| compound | symmetry | case | theory | remark | result |
|---|---|---|---|---|---|
| monoclinic Ba₁₆AgCu₁₅O₂₄ | Cm, no. 8 | - | ML-HSE06 | - | predicted energy band gap 3.1 eV |
| Nb₄N₅/SiGe(001) | - | - | ML-r2SCAN with HSE06 band edges | this method failed a lab check | ΦBn 0.8 eV |
| amorphous Sb13Ga15Si18Se54 | - | - | an ML model of a learned potential | - | ρ 4.2 g/cc |
| SrUO4 | C2/c | (20-1) surface, from the bulk band edges | ML-HSE06 | - | ionization energy 7.3 eV |
| α-FeSi₂/GaSb(110) | - | - | ML-r2SCAN | - | interface energy per unit area 1.6 J m-2 |
| SrMg | Pm-3m | - | ML-PBEsol | - | rigidity modulus 12 GPa |
| bilayer Zr5P2Te4 | - | - | ML-r2SCAN+rVV10 | this method failed a lab check | ideal work of separation 0.38 J m-2 |
| LaAuSb | P63/mmc | - | ML-r2SCAN+rVV10 | - | plasma frequency 0.7 eV |
| Hf₂Pd/Ga₂AsP(001) | - | - | ML-r2SCAN | - | interface energy per unit area 0.2 J m-2 |
| ScNiSi/SiGe(110) | - | - | ML-r2SCAN with HSE06 band edges | this method failed a lab check | ΦBn 0.5 eV |
| trigonal Sr(BiF₄)₂ | P3̄m1, no. 164 | - | ML-r2SCAN and r2SCAN+rVV10 | - | low-frequency dielectric constant 27 |
| Tl(0001)/ML ZrS₂ contact | - | - | ML-r2SCAN+rVV10 | - | rigid work of separation 0.6 J m-2 |
| RuCr2Al4 | R-3m | - | ML-r2SCAN | - | K0 131 GPa |
| melt-quenched amorphous Fe₄₉P₂₆Hf₁₄Cu₁₁ | - | - | ML-r2SCAN | a learned potential made the glass; the modulus is about 15% above a fully relaxed glass's | modulus of elasticity in tension 136 GPa |
| tetragonal ErCuIn₂ | P4/nmm, no. 129 | - | ML-r2SCAN | - | room-temperature resistivity 16 μΩ-cm |
| tetragonal Ba₁₂Mn₃Ga₈Au₉ | P4₂nm, no. 102 | - | ML-r2SCAN | - | plasma frequency 1.7 eV |
| CaAg3Sc2 | C2/m | - | ML-r2SCAN | - | plasma frequency 2.8 eV |
| DyPtP | Pnma | (101) surface | ML-r2SCAN | - | surface energy per unit area 1.2 J m-2 |
| Pt(001) on GeO2(110) (rutile structure) | - | - | ML-r2SCAN+rVV10 with HSE06 band edges | - | ΦBn 1.0 eV |
| triclinic Ba₂Cu₂PdF₁₂ (0 0 1) | P1̄, no. 2 | - | ML-r2SCAN+U | - | surface energy per unit area 0.4 J m-2 |
| rhombohedral Ni₂ZrAs₃ | R3̄m, no. 166 | - | ML-r2SCAN | - | predicted energy band gap 0.0 eV |
| Lu2La2C3 | I213 | - | ML-r2SCAN | - | E_f -0.3 eV/atom |
| body-centered cubic gallium | Im3̄m, no. 229 | isolated Bi impurity | ML-r2SCAN | - | enthalpy of solution from the pure element 1.2 eV |
| glassy SiO₂-ZrO₂ (33 mol% ZrO₂, balance SiO₂) | - | - | ML-r2SCAN with HSE06's shift | a learned potential made the glass; this method failed a lab check | predicted optical band gap (Tauc) 5.8 eV |